crystal	symmetry	functional	remark	pressure derivative of the band gap [meV/GPa]
triclinic Sr4YScTa2S12	P-1	ML-r2SCAN	-	-20
Ra2(O2)F2	C2/m	ML-r2SCAN	-	12
orthorhombic Bi2InTaO7	Imma	ML-r2SCAN	-	-1
cubic LiFeCr4S8	F-43m	ML-r2SCAN	-	-20
rhombohedral Li3Fe2(VO4)3	R-3	ML-r2SCAN+U	-	2
monoclinic Ga2As2Te5	C2/m	ML-r2SCAN+rVV10	-	-56
monoclinic Mg4Cr3AsN4O21	P21	ML-r2SCAN+U	-	4
monoclinic Au2Cu2O5	P21/m	ML-r2SCAN	-	8
monoclinic Ba2SrF8	C2/m	ML-r2SCAN	-	-15
tetragonal SmAlCrO6	P42nm	ML-r2SCAN	4f levels left out	3
Bi7ScTi6O24	P1	ML-r2SCAN	-	-18
rhombohedral CaFe2CrO6	R3	ML-r2SCAN	-	-3
orthorhombic AgVO2(SO3)	Pbcm	ML-r2SCAN	-	-24
Ta3Al2InBr24	P-1	ML-r2SCAN+rVV10	-	-53
orthorhombic CaAg2F12	Pmc21	ML-r2SCAN+rVV10	-	-66
triclinic C15H14N2O2S	P-1	ML-r2SCAN	-	-91
orthorhombic TlThO4	Pna21	ML-r2SCAN	-	19
monoclinic HgCd2ZnSb4	P21	ML-r2SCAN	-	35
monoclinic C7H6CdN4S2	P21/c	ML-r2SCAN+rVV10	-	-37
tetragonal Sr3PN	P42/mmc	ML-r2SCAN+rVV10	-	-29
BaPbCl2F2	P4/nmm	ML-r2SCAN+rVV10	-	-26
orthorhombic V3PO4F12	Pnma	ML-r2SCAN+rVV10	-	-8
monoclinic K3Gd3Mg2V12O40	Cm	ML-r2SCAN	-	10
orthorhombic ScVIr2Sn2	Pmn21	ML-r2SCAN	-	-2
monoclinic AgSbS3	C2/m	ML-r2SCAN+rVV10	-	-14
triclinic C9H11FSb2O3	P-1	ML-r2SCAN+rVV10	-	-149
Si6H15IN3NaO3	P31c	ML-r2SCAN+rVV10	-	115
tetragonal Ba3Sc2O5Se	P4/mmm	ML-r2SCAN	-	63
BaLu4MgCo2O14	P21/c	ML-r2SCAN	-	-6
monoclinic RbAcPtO3	C2/m	ML-r2SCAN	-	9
triclinic Sr2Ac6Ta5N11O7	P-1	ML-r2SCAN	-	-6
Cs6OBr4	R-3c	ML-r2SCAN+rVV10	-	153